Estimates from a network trained on simulations for materials that may not exist:

At the ML-r²SCAN with HSE06 band edges level, O on S's site in Al2S3 [I41/amd] (in the growth that favours it most) (remark: further charges may be stable) shows a formation energy with Fermi level in mid gap of 0.89 eV.
At the ML-HSE06 level, tetragonal spinel CdMn$_2$O$_4$ shows an electronic permittivity of 4.57.